Estimates for ideal, clean interfaces

ZrCoBi(100) [F-43m] covered by PbS(100) [Fm-3m]
functional: surrogate r²SCAN+rVV10
work of separation per unit area: 1.77 J/m2

Co(0001)/Si-terminated RuSi(111) (caesium chloride type)
functional: surrogate r²SCAN+rVV10
remark: this method has passed no lab check, and failed one on pairs that react
interface separation energy: 3.77 J/m2

Fm-3m Ag(100) on I41md NbP(101)
functional: surrogate r²SCAN+rVV10
work of separation per unit area: 2.24 J/m2

Au(100) [Fm-3m] covered by LaPd3(100) [Pm-3m]
functional: surrogate r²SCAN+rVV10
work of separation per unit area: 3.35 J/m2

Pm-3m ZrRu(110) on P6/mmm ThIr5(0001)
functional: surrogate r²SCAN+rVV10
work of separation per unit area: 5.25 J/m2

PtCoO2(0001) [R-3m] covered by InTe(100) [Fm-3m]
functional: surrogate r²SCAN+rVV10
work of separation per unit area: 3.26 J/m2

Ba(110) on Ga-ended Ti2GaC(0001) (211 MAX structure)
functional: surrogate r²SCAN+rVV10
remark: this method has passed no lab check, and failed one on pairs that react
interface separation energy: 1.87 J/m2

P63/mmc Mg(0001) on F-43m HfPdSn(110)
functional: surrogate r²SCAN+rVV10
remark: this method failed a lab check: work of separation
work of separation per unit area: 2.04 J/m2